1. Al with Pd in solid solution (850 K): ML-DFT-r2SCAN grain boundary segregation free energy -0.37 eV
2. La24Co9Ni2Pd4 [R-3m, rhombohedral]: ML-DFT-r2SCAN ΔE_f -0.15 eV/atom